# Estimates from a network trained on simulations for known or invented materials (not first-principles results)

[ML-r²SCAN+rVV10] GdSc3O4F4 in P4/nmm: stiffness coefficient c12 = 133 GPa
[ML-r2SCAN] PdPt6Ag in P4/mmm: stiffness coefficient c12 = 207 GPa
[ML-r²SCAN+U] K2CuO2 in Cmc21: stiffness coefficient c12 = 26 GPa
[ML-r²SCAN+rVV10] YAgP2Se6 in P-31c: stiffness coefficient c12 = 26 GPa
[ML-r2SCAN] BaIr2SnSb in P4/nmm: stiffness coefficient c12 = 77 GPa
[ML-r2SCAN] NbCo2Fe in Fm-3m: stiffness coefficient c12 = 157 GPa
[ML-r2SCAN] TlSrHfSbO6 in F-43m: stiffness coefficient c12 = 92 GPa
[ML-r2SCAN] Mg4Sc8Ga3Fe24Si9 in R3: stiffness coefficient c12 = 78 GPa
[ML-r²SCAN+rVV10] Cs2SeI6 in R-3c: stiffness coefficient c12 = 10 GPa
[ML-r2SCAN] PtNi6Au in P4/mmm: stiffness coefficient c12 = 170 GPa
[ML-r2SCAN] CaMnGa6Ir2Pt4 in P4/mmm: stiffness coefficient c12 = 110 GPa
[ML-r2SCAN] Ba2CrO5 in Pnma: stiffness coefficient c12 = 37 GPa
[ML-r2SCAN] SrCd2 in Imma: stiffness coefficient c12 = 21 GPa
[ML-r2SCAN] Ba4MgZn in P4/mmm: stiffness coefficient c12 = 5 GPa
[ML-r2SCAN] Ca2GeAu2Ga3 in Cm: stiffness coefficient c12 = 45 GPa
[ML-r2SCAN] La2Mn3ZnGa4 in P-4m2: stiffness coefficient c12 = 28 GPa
[ML-r2SCAN] LuCs3 in Pm-3m: stiffness coefficient c12 = 5 GPa
[ML-r²SCAN+U] CuNi(SO4)2 in P21/c: stiffness coefficient c12 = 43 GPa
[ML-r2SCAN] Y11Mg10Zn3RuAu6 in P4/mmm: stiffness coefficient c12 = 50 GPa
[ML-r²SCAN+U] CdCoTe2O8 in Cmmm: stiffness coefficient c12 = 26 GPa
[ML-r2SCAN] TmCrCu2 in Cmcm: stiffness coefficient c12 = 66 GPa
[ML-r²SCAN+U+rVV10] Ni(BrH3)2C2O4 in C2/c: stiffness coefficient c12 = 13 GPa
[ML-r2SCAN] MgScTi4Sn2Bi2P2 in P4mm: stiffness coefficient c12 = 61 GPa
[ML-r2SCAN] TiCoIr6 in P4/mmm: stiffness coefficient c12 = 185 GPa